Learned estimates of DFT results for known or invented materials (not calculations):

a-AlSiWON (17.6 at.% Al, 16.8 at.% Si, 3.8 at.% W, 42 at.% O and 19.7 at.% N) | ML-r2SCAN+rVV10 (remark: a learned potential made the glass) | Young's modulus: 148 GPa
a-B:H (12 at.% H, density 3.004 g/cm³) | ML-r2SCAN+rVV10 (remark: a learned potential made the glass) | Young's modulus: 583 GPa
amorphous Nb49B46Ga5 | ML-DFT-r2SCAN (remark: a learned potential made the glass; the modulus is about 15% above a fully relaxed glass's) | Young's modulus: 242 GPa
a-Sb–Se–S (58 at.% Sb, 28 at.% Se and 14 at.% S) | ML-r2SCAN+rVV10 (remark: a learned potential made the glass) | Young's modulus: 24.2 GPa
a-Si–As–Se (32 at.% Si, 20 at.% As and 48 at.% Se) | ML-r2SCAN+rVV10 (remark: a learned potential made the glass) | Young's modulus: 18.8 GPa
La–Zr–B amorphous alloy (64 at.% La, 23 at.% Zr and 13 at.% B) | ML-DFT-r2SCAN (remark: a learned potential made the glass; the modulus is about 15% above a fully relaxed glass's) | Young's modulus: 32.5 GPa
a-SiSrBON (22 at.% Si, 13.4 at.% Sr, 5.3 at.% B, 47.5 at.% O and 11.9 at.% N) | ML-r2SCAN+rVV10 (remark: a learned potential made the glass) | Young's modulus: 69 GPa
amorphous Co77B12Hf11 | ML-DFT-r2SCAN (remark: a learned potential made the glass; the modulus is about 15% above a fully relaxed glass's) | Young's modulus: 158 GPa